Estimates, from a fitted model

Columns: ML-estimated formation energy [eV/atom]; ML-estimated Young's modulus [GPa]; ML-estimated room-temperature thermal conductivity [W/m·K]; ML-estimated Debye temperature [K]; ML-estimated mean atomic volume [Å³]
F7InMn2 -2.84 74 2.5 350 13.45
Nb3Te2 -0.41 107 9 254 21.4
Cd3Ga2O6 -1.71 106 7.3 336 13.00
W0.5Zr0.5Cl3.1 -1.55 20.2 1.5 159 27.6
GdS12 -0.42 21.9 1.4 198 25.3
AlLa2Pd9 -0.72 144 34 294 17.37
Al2C3N6 -0.45 122 9 611 11.48
Cd3N2 0.25 106 6.5 279 15.48